Task: estimate the ML-DFT (r2SCAN) result for intermetallic Cu7W [R-3m, #166].
Answer: longitudinal sound velocity vL 4.80 km/s

Task: estimate the ML-DFT (r2SCAN) result for Na3La5ZnCo3Ru2 [P4/mmm].
Answer: longitudinal sound velocity vL 3.12 km/s

Task: estimate the ML-DFT (r2SCAN) result for Ta3ZrO (tantalum zirconium oxide) [Pm-3m, #221].
Answer: longitudinal sound velocity vL 4.95 km/s

Q: What does ML-DFT (r2SCAN) give for Zn4Be3Si7As14 [Ima2, #46]?
A: The longitudinal sound velocity vL is 5.78 km/s.

Q: What does ML-DFT (r2SCAN) give for Zr3V5Co3Si6 (zirconium vanadium cobalt silicide) [P-6m2, #187]?
A: The longitudinal sound velocity vL is 7.15 km/s.

Q: What does ML-DFT (r2SCAN) give for intermetallic AuScRh4Zn2 [P4/mmm, #123]?
A: The longitudinal sound velocity vL is 4.95 km/s.

Task: estimate the ML-r²SCAN+rVV10 result for Ba3Nb4O (barium niobium oxide) [P2_1/c, #14].
Answer: longitudinal sound velocity vL 3.16 km/s

Task: estimate the ML-DFT (r2SCAN) result for ZrTa2Ge6 (zirconium tantalum germanide) [C222, #21].
Answer: longitudinal sound velocity vL 5.52 km/s